## rhombohedral Mn₂ReScP₄ (#160)
ML-r2SCAN meta-GGA results
formation energy per atom including spin-orbit coupling: -0.7 eV/atom

## triclinic CoNiF₆ (#2)
ML-r2SCAN+U+rVV10 results
highest long-wavelength LO phonon frequency ωLO: 691 cm-1

## HgHo2 (I4/mmm)
ML-r2SCAN+rVV10 results
E_coh per atom: 3.6 eV/atom

## rhombohedral Bi₂CaLi₂Na₂ (#166)
ML-r2SCAN shifted to the HSE06 gap + SOC results
real part of the refractive index for E ∥ c at 589 nm: 4.0

## rhombohedral Au₅MnY₃ (#148)
ML-r2SCAN meta-GGA results
RMS Fermi velocity: 3.8 ×10⁵ m/s

## LaAlO3 (R-3c)
ML-r2SCAN+U results
phonon free energy at 50 K: 70 meV per atom

## Cu (110) on Sc₂O₂S (0001)
ML-r2SCAN+rVV10 with HSE06 band edges results
remark: this method failed a lab check
hole barrier height: 2.3 eV

## TiN (100) on Li₃P (0001)
ML-r2SCAN+rVV10 with HSE06 band edges results
remark: this method failed a lab check
hole barrier height: 1.3 eV